{"formula": "V(110) in contact with MoSi2(001)", "xc": "ML-r²SCAN+rVV10", "remark": "this method failed a lab check", "work of separation W_sep [J/m2]": 4.85}
{"formula": "Bi(0001) in contact with VC(110)", "xc": "ML-r²SCAN+rVV10", "remark": "this method failed a lab check", "work of separation W_sep [J/m2]": 1.52}
{"formula": "CoAl(110) in contact with Ni2Si(101)", "xc": "ML-r²SCAN+rVV10", "remark": "this method failed a lab check", "work of separation W_sep [J/m2]": 3.87}
{"formula": "Mg(0001) in contact with LiCl(110)", "xc": "ML-r²SCAN+rVV10", "remark": "this method failed a lab check", "work of separation W_sep [J/m2]": 0.28}
{"formula": "V(110) in contact with ZnTiO3(10−14)", "xc": "ML-r²SCAN+rVV10", "remark": "this method failed a lab check", "work of separation W_sep [J/m2]": 2.96}
{"formula": "AgMg(110) in contact with LaAlO3(11−20)", "xc": "ML-r²SCAN+rVV10", "remark": "this method failed a lab check", "work of separation W_sep [J/m2]": 1.10}
{"formula": "Ni(001) in contact with B-terminated HfB2(0001)", "xc": "ML-r²SCAN+rVV10", "remark": "this method failed a lab check", "work of separation W_sep [J/m2]": 5.51}
{"formula": "Pt3Sn(111) in contact with Nb2C(0001)", "xc": "ML-r²SCAN+rVV10", "remark": "this method failed a lab check", "work of separation W_sep [J/m2]": 4.87}
{"formula": "TiAl(101) in contact with WC-terminated W2C(110)", "xc": "ML-r²SCAN+rVV10", "remark": "this method failed a lab check", "work of separation W_sep [J/m2]": 4.43}
{"formula": "Nb(110) in contact with Mo2C(101)", "xc": "ML-r²SCAN+rVV10", "remark": "this method failed a lab check", "work of separation W_sep [J/m2]": 4.69}
{"formula": "Ni(111) in contact with Ta3N5(011)", "xc": "ML-r²SCAN+rVV10", "remark": "this method failed a lab check", "work of separation W_sep [J/m2]": 2.05}
{"formula": "V(110) on LiGaO2(100) (β-NaFeO2 structure)", "xc": "ML-r²SCAN+rVV10", "remark": "this method failed a lab check", "work of separation W_sep [J/m2]": 3.03}
{"formula": "CuAu(101) in contact with ZrSiO4(101)", "xc": "ML-r²SCAN+rVV10", "remark": "this method failed a lab check", "work of separation W_sep [J/m2]": 0.98}
{"formula": "Ta(110) in contact with ZnWO4(010)", "xc": "ML-r²SCAN+rVV10", "remark": "this method failed a lab check", "work of separation W_sep [J/m2]": 2.19}
{"formula": "La(001) on Pt2Si(112) (ThH2 structure)", "xc": "ML-r²SCAN+rVV10", "remark": "this method failed a lab check", "work of separation W_sep [J/m2]": 3.37}
{"formula": "Mg(0001) in contact with KBr(110)", "xc": "ML-r²SCAN+rVV10", "remark": "this method failed a lab check", "work of separation W_sep [J/m2]": 0.26}
{"formula": "Al(001) on BaO(001) (rock salt structure)", "xc": "ML-r²SCAN+rVV10", "remark": "this method failed a lab check", "work of separation W_sep [J/m2]": 1.03}
{"formula": "Rh(001) on V-ended V3Si(111) (A15 structure)", "xc": "ML-r²SCAN+rVV10", "remark": "this method failed a lab check", "work of separation W_sep [J/m2]": 5.57}
{"formula": "Sr(001) in contact with GaN(10−10)", "xc": "ML-r²SCAN+rVV10", "remark": "this method failed a lab check", "work of separation W_sep [J/m2]": 1.60}
{"formula": "Ca(111) in contact with YVO4(110)", "xc": "ML-r²SCAN+rVV10", "remark": "this method failed a lab check", "work of separation W_sep [J/m2]": 1.62}
{"formula": "NiAl(110) in contact with BaF2(111)", "xc": "ML-r²SCAN+rVV10", "remark": "this method failed a lab check", "work of separation W_sep [J/m2]": 0.58}
{"formula": "Rh(001) in contact with VSi-terminated V3Si(001)", "xc": "ML-r²SCAN+rVV10", "remark": "this method failed a lab check", "work of separation W_sep [J/m2]": 5.70}
{"formula": "Nb(110) in contact with LiNbO3(11−20)", "xc": "ML-r²SCAN+rVV10", "remark": "this method failed a lab check", "work of separation W_sep [J/m2]": 2.51}
{"formula": "Au(111) in contact with B-terminated VB2(0001)", "xc": "ML-r²SCAN+rVV10", "remark": "this method failed a lab check", "work of separation W_sep [J/m2]": 2.31}
{"formula": "Pb(001) on BaO(001) (rock salt structure)", "xc": "ML-r²SCAN+rVV10", "remark": "this method failed a lab check", "work of separation W_sep [J/m2]": 0.50}
{"formula": "RuAl(110) on MgO(110) (rock salt structure)", "xc": "ML-r²SCAN+rVV10", "remark": "this method failed a lab check", "work of separation W_sep [J/m2]": 2.11}
{"formula": "Ni(111) in contact with NiSi(111)", "xc": "ML-r²SCAN+rVV10", "remark": "this method failed a lab check", "work of separation W_sep [J/m2]": 3.93}
{"formula": "AgMg(110) in contact with La2SiO5(100)", "xc": "ML-r²SCAN+rVV10", "remark": "this method failed a lab check", "work of separation W_sep [J/m2]": 0.99}
{"formula": "Cu(111) in contact with LaScO3(100)", "xc": "ML-r²SCAN+rVV10", "remark": "this method failed a lab check", "work of separation W_sep [J/m2]": 1.18}
{"formula": "Pt(111) in contact with LiNbO3(11−20)", "xc": "ML-r²SCAN+rVV10", "remark": "this method failed a lab check", "work of separation W_sep [J/m2]": 1.11}
{"formula": "Ag(111) on Y2O3(110) (bixbyite structure)", "xc": "ML-r²SCAN+rVV10", "remark": "this method failed a lab check", "work of separation W_sep [J/m2]": 0.88}
{"formula": "Ag(001) in contact with rutile-type SiO2(100)", "xc": "ML-r²SCAN+rVV10", "remark": "this method failed a lab check", "work of separation W_sep [J/m2]": 0.38}